RuIn3 in #136, bismuth incorporated on the indium sublattice (BiIn), in the growth that favours it most by ML-r2SCAN with HSE06 band edges (remark: further charges may be stable) -> midgap formation energy 0.37 eV
ordered In0.5Ga0.5Sb in #115, hydrogen interstitial (H_i) by an ML model of the study of a defect (r2SCAN+rVV10, against HSE06's band edges) (remark: further charges may be stable) -> formation energy of the defect with the Fermi level at mid-gap, under growth conditions that favour it 1.80 eV
Sb2S2Se in #166, fluorine incorporated on the selenium sublattice (FSe), in the growth that favours it most by ML-r2SCAN+rVV10 with HSE06 band edges (remark: further charges may be stable) -> midgap formation energy 0.53 eV
BeCdSi2As4 in #82, silicon-site vacancy (VSi), in the growth that favours it most by ML-r2SCAN with HSE06 band edges (remark: further charges may be stable) -> midgap formation energy 1.73 eV
BaSi7P10 in #1, zirconium incorporated on the silicon sublattice (ZrSi), in the growth that favours it most by ML-r2SCAN with HSE06 band edges (remark: further charges may be stable) -> midgap formation energy 1.72 eV
BaCu2Ge4S6 in Pbca, Cu vacancy, in the growth that favours it most by ML-r2SCAN with HSE06 band edges (remark: further charges may be stable) -> midgap formation energy 0.02 eV
SrThO3 in #221, bismuth incorporated on the strontium sublattice (BiSr), in the growth that favours it most by ML-r2SCAN with HSE06 band edges (remark: further charges may be stable) -> midgap formation energy 0.53 eV
ordered CuAlSe1.5S0.5 in #5, arsenic incorporated on the selenium sublattice (AsSe) by an ML model of the study of a defect (r2SCAN, against HSE06's band edges) (remark: further charges may be stable) -> formation energy of the defect with the Fermi level at mid-gap, under growth conditions that favour it 0.57 eV
YSc3O6 in #206, zirconium incorporated on the scandium sublattice (ZrSc), in the growth that favours it most by ML-r2SCAN with HSE06 band edges (remark: further charges may be stable) -> midgap formation energy -1.61 eV
Sr2CrN3 in #2, carbon incorporated on the nitrogen sublattice (CN), in the growth that favours it most by ML-r2SCAN with HSE06 band edges (remark: further charges may be stable) -> midgap formation energy 0.84 eV
Cu3Be2B3Te8 in #81, hydrogen interstitial (H_i) by an ML model of the study of a defect (r2SCAN+rVV10, against HSE06's band edges) (remark: further charges may be stable) -> formation energy of the defect with the Fermi level at mid-gap, under growth conditions that favour it 1.01 eV
xenotime TbPO4, nitrogen incorporated on the oxygen sublattice (NO), in the growth that favours it most by ML-r2SCAN with HSE06 band edges (remark: further charges may be stable) -> midgap formation energy 1.13 eV
CdBeGe2P4 in #82, hydrogen interstitial (H_i) by an ML model of the study of a defect (r2SCAN, against HSE06's band edges) (remark: further charges may be stable) -> formation energy of the defect with the Fermi level at mid-gap, under growth conditions that favour it 1.69 eV
Cu2Y2TeS3 in C2, S vacancy, in the growth that favours it most by ML-r2SCAN with HSE06 band edges (remark: further charges may be stable) -> midgap formation energy 2.67 eV
BaCaSi in #62, hydrogen interstitial (H_i) by an ML model of the study of a defect (r2SCAN, against HSE06's band edges) (remark: further charges may be stable) -> formation energy of the defect with the Fermi level at mid-gap, under growth conditions that favour it 0.41 eV
Ag2BeGeS4 in I-4, Ca on Ag's site, in the growth that favours it most by ML-r2SCAN with HSE06 band edges (remark: further charges may be stable) -> midgap formation energy 1.22 eV
ZnGeO3 in #161, arsenic incorporated on the oxygen sublattice (AsO), in the growth that favours it most by ML-r2SCAN with HSE06 band edges (remark: further charges may be stable) -> midgap formation energy 3.60 eV
BaCa5Te6 in #12, gadolinium incorporated on the barium sublattice (GdBa), in the growth that favours it most by ML-r2SCAN+rVV10 with HSE06 band edges (remark: further charges may be stable) -> midgap formation energy -0.79 eV
VO(AsO4) in P4/n, Cl on O's site, in the growth that favours it most by ML-r2SCAN+rVV10 with HSE06 band edges (remark: further charges may be stable) -> midgap formation energy 1.09 eV
ordered Mg0.75Hg0.25S in #215, lithium interstitial (Li_i) by an ML model of the study of a defect (r2SCAN, against HSE06's band edges, with one trapped carrier's self-interaction removed) (remark: further charges may be stable) -> formation energy of the defect with the Fermi level at mid-gap, under growth conditions that favour it 0.19 eV
IrPS in P213, Si on P's site by an ML model of the study of a defect (r2SCAN+rVV10, against HSE06's band edges) (remark: further charges may be stable) -> formation energy of the defect with the Fermi level at mid-gap, under growth conditions that favour it 0.31 eV
SiC in #186, antimony incorporated on the silicon sublattice (SbSi) by an ML model of the study of a defect (r2SCAN, against HSE06's band edges) (remark: further charges may be stable) -> formation energy of the defect with the Fermi level at mid-gap, under growth conditions that favour it 2.87 eV
Ag2InAlO4 in P312, O vacancy, in the growth that favours it most by ML-r2SCAN with HSE06 band edges (remark: further charges may be stable) -> midgap formation energy 2.92 eV
Mg6Se5S in #12, vanadium incorporated on the magnesium sublattice, in the growth that favours it most by ML-r2SCAN with HSE06 band edges (remark: further charges may be stable) -> midgap formation energy 0.32 eV